# Learned estimates of DFT results for real and hypothetical materials (not calculations)

Calculations on K3NpF6 in P21/c, monoclinic with ML-r2SCAN+U yield a bulk modulus K of 34.3 GPa.
With ML-r2SCAN, we obtain for Ba3Sb2O7 in I4/mmm, tetragonal a plasma energy ħω_p of 3.08 eV.
With ML-r2SCAN, quasi-harmonic to first order, we obtain for Hf2Pd9C4 in Pm, monoclinic an average linear CTE at 300 K (r2SCAN) of 8.9 10⁻⁶/K.
Calculations on RbCaGaF6 in P21/c with ML-HSE06 yield a high-frequency dielectric constant ε∞ of 1.98.
Calculations on a film of nickel monoaluminide (110) on WC-terminated ζ-Fe2N-structured ditungsten carbide (110) with ML-r2SCAN+rVV10 (remark: this method failed a lab check) yield an interfacial cleavage energy of 3.54 J m⁻².
Calculations on K2LiAlH6 in R-3m with ML-HSE06 yield an estimated VBM–CBM gap of 3.60 eV.
Calculations on amorphous Sb18Te48Se34 with ML-r2SCAN+rVV10 (remark: a learned potential made the glass) yield a Young's modulus of 19.1 GPa.
Calculations on CsK2TlBr4 in P2/m, monoclinic with ML-r2SCAN+rVV10 yield a hole effective mass mh* of 3.3 mₑ.
With ML-HSE06, we obtain for AgCdGaTe3 in Cc an estimated VBM–CBM gap of 1.13 eV.
With ML-r2SCAN+rVV10, we obtain for SrAg2SiSe4 in I222, orthorhombic (remark: without LO-TO splitting) a highest phonon wavenumber at q = 0 (without LO–TO splitting) of 415 cm⁻¹.
Calculations on Hf2BiP in R3m, rhombohedral with ML-r2SCAN yield a plasma energy ħω_p of 1.54 eV.
With an ML model of a learned potential, we obtain for melt-quenched amorphous Ga8Si10Sb19Se63 a mass density ρm of 4.47 g/cm3.